Estimated by a model fitted to DFT

Calculations on Al on Hf's site next to Ca on Hf's site in HfO2 [Pca21] with estimated hybrid DFT (HSE06) yield a binding energy of the complex for Al_Hf′ + Ca_Hf^{×} ⇌ (Al_Hf-Ca_Hf)′ (positive if bound) of 1.24 eV.

Calculations on the selenium–vacancy complex (Se_O–V_Ge) in argutite (GeO2) with ML-hybrid DFT (HSE06) yield a binding energy of the complex for Se_O^{••••} + V_Ge^{×} ⇌ (Se_O-V_Ge)^{••••} (positive if bound) of 7.07 eV.

Calculations on the sulfur–zirconium complex (S_As–Zr_Ga) in ZB GaAs with ML-estimated hybrid DFT (HSE06) yield a binding energy of the complex for S_As^{•} + Zr_Ga^{•} + 2 e⁻ ⇌ (S_As-Zr_Ga)^{×} (positive if bound) of 0.33 eV.

With ML-predicted hybrid DFT (HSE06), we obtain for the hafnium–vacancy pair moving on the silicon sublattice in 4H-SiC (charge state +4) a migration barrier of 4.59 eV.

Calculations on the oxygen–beryllium complex (O_N–Be_i) in wurtzite GaN [P63mc] with surrogate hybrid DFT (HSE06) yield a binding energy of the complex for O_N^{•} + Be_i^{••} + 2 e⁻ ⇌ (O_N-Be_i)^{•} (positive if bound) of 0.04 eV.

With ML-DFT (r2SCAN), we obtain for the iodine–vacancy pair moving on the germanium sublattice in diamond-cubic Ge (charge state +2) a migration barrier of 1.51 eV.

With surrogate DFT (r2SCAN), we obtain for migration of the iron interstitial in anatase TiO2 (charge state 0) a migration barrier of 0.84 eV.

Calculations on the calcium–cobalt complex (Ca_Cd–Co_i) in zincblende CdTe with ML-hybrid DFT (HSE06) yield a binding energy of the complex for Ca_Cd^{×} + Co_i^{•} ⇌ (Ca_Cd-Co_i)^{•} (positive if bound) of 0.13 eV.

Calculations on the iodine–lithium complex (I_S–Li_Zn) in zincblende ZnS with ML-hybrid DFT (HSE06) yield a binding energy of the complex for I_S^{•} + Li_Zn′ ⇌ (I_S-Li_Zn)^{×} (positive if bound) of 0.8 eV.

With surrogate hybrid DFT (HSE06), we obtain for the aluminum–niobium complex (Al_Mo–Nb_Mo) in 2H-MoS2 [P63/mmc] (remark: shallow levels aren't counted) a transition level ε(1-/2-) measured from the VBM of 0.35 eV.

With ML-predicted DFT (r2SCAN), we obtain for Ga migration by the vacancy mechanism in Nb [Im-3m] (bcc, on Nb's site, paired with a vacancy of Nb) a migration barrier of 0.98 eV.

With ML-predicted hybrid DFT (HSE06), we obtain for the sulfur–hydrogen complex (S_O–H_i) in ordered Hf0.5Zr0.5O2 [Pc] (ordered alloy phase) a binding energy of the complex for S_O′′ + H_i′ ⇌ (S_O-H_i)′′′ (positive if bound) of 0.52 eV.

Calculations on the carbon–manganese complex (C_Al–Mn_Al) in w-AlN with ML-predicted hybrid DFT (HSE06) (remark: shallow levels aren't counted) yield a transition level ε(3+/2+) measured from the VBM of 0.4 eV.

With estimated hybrid DFT (HSE06), we obtain for N on B's site next to interstitial Mn in BN [F-43m] (remark: shallow levels aren't counted) a transition level ε(3+/2+) measured from the VBM of 0.69 eV.

Calculations on a silicon-on-zinc substitution complexed with interstitial vanadium in wurtzite ZnO with ML-hybrid DFT (HSE06) (remark: shallow levels aren't counted) yield a transition level ε(3+/1+) measured from the VBM of 2.2 eV.

Calculations on the boron–fluorine complex (B_Si–F_N) in sinoite (Si2N2O) with ML-predicted hybrid DFT (HSE06) (remark: shallow levels aren't counted) yield a transition level ε(1+/1-) measured from the VBM of 4.4 eV.